Rough figures, taken from calculations and perturbed at random

polar orthorhombic hafnium oxide in Pca21, N_O–Si_Hf pair
functional: approximate HSE06
remark: some electrons of N_O–Si_Hf(-3) may be the host's own
complex binding energy (> 0 is attractive) for N_O⁻¹ + Si_Hf⁻² ⇌ (N_O–Si_Hf)⁻³: 0.25 eV